CsRbMgSnSe<sub>4</sub> (space group I-42m) was studied in ML-r²SCAN+rVV10, where its compression modulus equals 24.1 GPa.

Within ML-r²SCAN+rVV10, a film of LiF(100) on CuSe<sub>2</sub>(101), lattice match 3 (remark: this method failed a lab check) is found to have an ideal work of separation of 0.29 J m⁻².

a film of TbTe(100) on monoclinic HfZrO<sub>4</sub>(001) [ferroelectric hafnia (100)] was studied in ML-r²SCAN+rVV10 (remark: this method failed a lab check), where its ideal work of separation equals 1.20 J m⁻².

Within ML-r²SCAN+rVV10 with HSE06 band edges, a Ca(111) contact to Bi<sub>2</sub>O<sub>3</sub>(010) (remark: this method failed a lab check) is found to have a Schottky barrier to the conduction band of 0.75 eV.

Within ML-r2SCAN meta-GGA, PbPd on amorphous HfO2 (remark: a learned potential made the glass; this method failed a lab check) is found to have a gate electrode EWF of 4.25 eV.

Within ML-r²SCAN+U, Sr<sub>7</sub>Mg<sub>3</sub>Zr<sub>2</sub>O<sub>14</sub> (space group P2<sub>1</sub>/c) is found to have a modulus of rigidity (G) of 66 GPa.

Within an ML model of a dielectric-dependent hybrid+SOC, KTaO3/Ca0.5Pb0.5SnO3 on K0.5Ag0.5TaO3(001) (remark: this method failed a lab check) is found to have a ΔE<sub>v</sub> (KTaO<sub>3</sub> relative to Ca<sub>0.5</sub>Pb<sub>0.5</sub>SnO<sub>3</sub>) of -0.84 eV.

Within ML-r2SCAN meta-GGA, Ti<sub>2</sub>Be<sub>3</sub>Ge (10-10) (space group P6<sub>3</sub>/mmc) is found to have an electron work function of 4.04 eV.